Learned estimates of DFT results for known or invented materials (not simulated directly)

- InSbTe (P-3m1), at 300 K: ML-r²SCAN+rVV10 isotopically pure lattice thermal conductivity 4.1 W/(m K)
- Ru21Ni2B6 (Fm-3m), (110) surface: ML-r²SCAN work function 4.66 eV
- sulphur trioxide (SO3) (R-3c): ML-r²SCAN hole mass 2.31 m_e
- GaAs0.3125P0.6875/Si0.03125Ge0.96875 on Si0.5Ge0.5(001): ML-HSE06 + SOC (remark: this method failed a lab check) electron barrier from the first layer into the second -0.08 eV
- MgRh2O4 (Pmmn), (0 1 1) surface, from the bulk band edges: ML-HSE ionization energy 5.48 eV
- rhombohedral CsICl2(01-12) on a hexagonal ZnO(10-10) substrate: ML-r²SCAN+rVV10 (remark: this method failed a lab check) work of separation 0.50 J/m²
- interface between In(101) and Pd2Si(0001) (Fe2P structure): ML-r²SCAN+rVV10 (remark: this method failed a lab check) work of separation 2.07 J/m²
- sodium bromide (NaBr) (P6_3mc): ML-r²SCAN (remark: without LO-TO splitting) highest zone-center phonon frequency 182 cm-1